{"formula": "a-As40S46Sb14", "xc": "ML-HSE06", "remark": "a learned potential made the glass", "estimated band gap excluding tail states [eV]": 2.21}